Approximate values from a learned model for possibly hypothetical materials

Within ML-GW (G0W0 from r2SCAN), BaCo2(PSe4)2 (space group R-3, rhombohedral) is found to have an estimated bandgap energy of 1.5 eV.
Ac6Nd4Si4Se3O29 (space group Pmm2, orthorhombic) was studied in ML-HSE06 (remark: 4f levels left out), where its estimated bandgap energy equals 4.9 eV.
Within ML-HSE06, Al2CrSe4 (space group Fd-3m, cubic) is found to have an estimated bandgap energy of 0.0 eV.
Within ML-HSE06, Ru11BrClO47 (space group P1, triclinic) is found to have an estimated bandgap energy of 2.4 eV.
Within ML-HSE06, InTi2F8 (space group Immm, orthorhombic) is found to have an estimated bandgap energy of 0.0 eV.
Sr2ZrO4 (space group Pnma, orthorhombic) was studied in ML-HSE06, where its estimated bandgap energy equals 5.3 eV.
Within ML-HSE06, Cs2Pd2Au (space group P2/c, monoclinic) is found to have an estimated bandgap energy of 0.0 eV.
Within ML-HSE06, SrZrGeO5 (space group C2/c) is found to have an estimated bandgap energy of 5.5 eV.